CuInTi2 [I4/mmm], (114)-oriented surface / ML-r2SCAN+rVV10 / surface energy γ 1.92 J/m2
Hf8Al7GaB8O40 [P-1], (101) surface / ML-r2SCAN / surface energy γ 1.39 J/m2